| compound | space group | case | method | remark | result |
|---|---|---|---|---|---|
| Ca2MnO4 | I41/acd | (110) surface, from the bulk band edges | ML-r2SCAN+U | - | ionization potential 5.60 eV |
| monolayer PtSe2 on Pd(100) | - | - | ML-r2SCAN+rVV10 with HSE06 band edges | this method failed a lab check | Φ_Bn 1.12 eV |
| Y2In/c-BN(110) Schottky contact | - | - | ML-r2SCAN meta-GGA | - | specific interface energy γ_i 2.17 J/m2 |
| two-layer AgCTeCl3F3 slab | - | - | ML-r2SCAN+rVV10 | this method failed a lab check | separation energy per unit area 0.210 J/m2 |
| wurtz-stannite Cu2CdSiSe4(010)/cubic CeO2(111) heterointerface | - | - | ML-r2SCAN+rVV10 with HSE06 band edges | - | VBO (Cu2CdSiSe4 − CeO2) 1.94 eV |
| strontium calcium tantalum oxide (SrCaTa4O12) | R32 | - | ML-r2SCAN meta-GGA | - | predicted energy band gap 3.65 eV |
| bismuth scandium iridium oxide (BiScIrO6) | P-31c | vacancy-mediated scandium self-diffusion, ion charge: 3, path: the easiest | ML-HSE06 on a learned potential's paths | - | migration energy 2.14 eV |
| CaLa5Sb6 | C2/m | - | ML-r2SCAN+rVV10 | - | bulk modulus K 53 GPa |
| Be2SnGeAs4 | I-4 | - | ML-r2SCAN+rVV10 | - | modulus of elasticity in shear 52 GPa |
| non-crystalline 71SiO2·17TiO2·12MgO | - | - | ML-r2SCAN meta-GGA | a learned potential made the glass | formation energy per atom (ΔE_f) -2.94 eV per atom |
| Sc4Sb12Te9Se3 | P-6 | - | ML-r2SCAN+rVV10 | - | formation enthalpy -0.56 eV per atom |
| 1L-SnS supported on Zn(10-10) | - | - | ML-r2SCAN+rVV10 | - | unrelaxed W_sep 0.52 J/m2 |
| tin(II) bromide(01-13) surface | P-3m1 | from the bulk band edges | ML-HSE06 hybrid DFT | - | ionization potential 6.13 eV |
| Au2Si3Bi | C2/m | - | ML-r2SCAN meta-GGA | - | plasma frequency ω_p 3.75 eV |
| CdMgGe2As4 | I-4 | iodine atom occupying an arsenic lattice site, at the allowed chemical potentials that minimize its formation energy | ML-r2SCAN+rVV10 with HSE06 band edges | further charges may be stable | energy of defect formation with the Fermi level at the gap centre 1.89 eV |
| barium cobalt manganese oxide (Ba4CoMn2O9) | P1 | - | ML-r2SCAN+U | - | effective mass of a hole (m*_h) 14.6 m0 |